# Predictions of a model fitted to DFT

When Ag2MgSiTe4 [C2/m, monoclinic] is calculated with ML-r²SCAN+rVV10, the stiffness coefficient c11 is 61 GPa.

When BaTiCr10 [Pmmm, orthorhombic] is calculated with ML-DFT (r2SCAN), the stiffness coefficient c11 is 142 GPa.